These calculated values have been blurred a little, so none is exact.

We consider an In0.75Al0.1875Ga0.0625As0.625Sb0.375/In0.25Al0.1875Ga0.5625Sb heterostructure grown on GaSb(110), for which the approximate HSE06+SOC valence band offset ΔEv (positive if lower in the second layer) is about -0.49 eV.
The approximate dielectric-dependent hybrid+SOC number for the valence band offset ΔEv (positive if lower in the second layer) of a SrZrO3/LaLuO3 heterostructure grown on LaLuO3(001) is -0.78 eV.
In the case of a BaxSr1−xTiO3 (x = 0.5)/SrSnO3 heterostructure grown on SrSnO3(001), the valence band offset ΔEv (positive if lower in the second layer) from approximate dielectric-dependent hybrid+SOC is about 0.96 eV.
The approximate HSE06+SOC functional places the valence band offset ΔEv (positive if lower in the second layer) for an AlAs1−xSbx (x = 0.625)/GaAs1−xSbx (x = 0.875) heterostructure grown on InP(001) at -0.57 eV.
In approximate HSE06+SOC, the valence band offset ΔEv (positive if lower in the second layer) associated with an InxGa1−xAs (x = 0.125)/Ge heterostructure grown on Ge(110) is -0.42 eV.
